Surrogate-model predictions

estimated HSE06 gives Cr(i), q = +2 in monoclinic ZrO2 a kinetic barrier to long-range diffusion of 2.59 eV.